All values below are estimates from a machine-learned model of what the named method would give, not calculations or measurements. Some random noise has been added.

Result for the Cu(001)/N-terminated tungsten carbide-type TaN(0001) interface with Si at 0.19 monolayer coverage (remark: not checked against measurements), surrogate r2SCAN level, work of separation after relaxation: 1.7 J m-2.
Q: What is the surrogate r2SCAN work of separation (relaxed, with the impurity staying on whichever surface gives the lower energy) for the interface between Co(0001) and tetragonal zirconia-type HfO₂(001) containing F at an areal density of 3.1 nm^-2 (remark: not checked against measurements)? A: 1.5 J m-2.
For the best-site segregation energy (interface minus semiconductor interior) for the B_i defect at the junction of Ta₅B₆ and Si(110) (remark: an idealized interface), the surrogate r2SCAN value is about -3.3 eV.
Q: What is the surrogate r2SCAN+rVV10 film-substrate work of separation (including relaxation, with the impurity remaining on the surface where it is more stable) for rock salt-type TaN(001) coated with Cu(001), with a sheet density of 1.0e15 C atoms per cm² at the boundary (remark: this method has passed no lab check, and failed one on pairs that react)? A: 3.1 J m-2.
Entry for Zn on a host lattice site at the boundary between Si(110) and a film of HfGe (FeB type) (remark: an idealized interface): surrogate r2SCAN best-site segregation energy = -2.13 eV.
The surrogate r2SCAN number for the work of separation (relaxed, with the impurity staying on whichever surface gives the lower energy) of CoSi(110) coated with TiN(001), with Zr at a coverage of 0.29 ML at the boundary (remark: not checked against measurements) is 1.77 J m-2.
